ML-r2SCAN+rVV10 predicts that single-layer BiOI contacted by Ga(010) has an unrelaxed W_sep of 0.26 J m-2.

ML-r2SCAN predicts that Li and S on each other's sites in KLi2VS4 (C2/m) (charge: 0) has an energy cost of swapping two nearby atoms of 2.72 eV.

ML-r2SCAN gives RhZn2 (Immm) a shear modulus of 63 GPa.

ML-r2SCAN gives a V2MgO6(001) slab (P4/mmm, No. 123) an E_surf of 0.29 J m-2.

ML-r2SCAN+rVV10 predicts that Rb4La3CeS8 (R-3m) (at 300 K) has a lattice contribution to thermal conductivity in the isotopically pure limit of 2.84 W/m·K.

ML-r2SCAN+rVV10 with HSE06 band edges predicts that the cubic NaF(100)/orthorhombic GdScO3(001) heterojunction (remark: 4f levels left out) has a valence-band edge of NaF above that of GdScO3 of -3.88 eV.

ML-r2SCAN gives Pd4ScZr (Cmcm, No. 63) a predicted energy band gap of 0.00 eV.

ML-r2SCAN predicts that Zn4AsSe2I (I-42m) has a hole eff. mass of 0.58 m_e.

ML-r2SCAN with HSE06's shift predicts that amorphous AsSbSeS (atomic ratio As:Sb:Se:S = 11:39:13:37) (remark: a learned potential made the glass; this method failed a lab check) has a predicted Tauc gap of 1.27 eV.

ML-r2SCAN gives a Ta4C3(0001) slab (R-3m, No. 166) an electron work function of 4.95 eV.

ML-r2SCAN predicts that a Ga8Rh3Mg3(123) slab (Immm, No. 71) has an electron work function of 4.26 eV.

ML-HSE06 predicts that SnGa8Ge3I24Cl8 (C2/m, No. 12) has a predicted energy band gap of 2.97 eV.

ML-r2SCAN+rVV10 predicts that amorphous Bi23Te11.5Zr2.6O62.8 (remark: a learned potential made the glass) has an elastic modulus (E) of 44.3 GPa.

ML-r2SCAN predicts that a neutral missing Cr atom (V(Cr)) in Cr2N (P-31m, No. 162) (in the chromium-rich limit) has a defect formation enthalpy ΔHf of 1.26 eV.

ML-r2SCAN gives 4H-SiC(0001) with an Ag3Sn overlayer a specific interfacial energy of 1.80 J m-2.

ML-r2SCAN predicts that ErVCu2Hg2 (P31m) has an intrinsic resistivity at 300 K of 63 μΩ cm.

ML-r2SCAN+U+rVV10 gives CoIBr (Cc) a hole eff. mass of 1.95 m_e.

ML-r2SCAN+rVV10 predicts that the F–Ca antisite pair in Ca4NF5 (P2/m, No. 10) (charge: 0) has an energy cost of swapping two nearby atoms of 3.88 eV.

ML-r2SCAN predicts that the (10-2) surface of HZr9N12 (P2/m) has an E_surf of 1.22 J m-2.

ML-r2SCAN gives InSb2O6 (P42/mnm, No. 136) a compression modulus of 185 GPa.

ML-r2SCAN+rVV10 predicts that a CdZnS2(102) slab (I-42d, No. 122) has an E_vac − E_VBM of 6.30 eV.

ML-r2SCAN gives crystalline Zr3Nb on amorphous HfSiO4 with 4.5 O/nm² between them (remark: a learned potential made the glass; this method failed a lab check) an effective work function (EWF) of 3.96 eV.

ML-r2SCAN+rVV10 gives Ag3Zn9Al3BeTe16 (P-4m2, No. 115) an effective mass of electrons of 0.157 m_e.

ML-RPBE gives a C49 ZrSi2(021) slab an Ead of H using RPBE of -0.43 eV.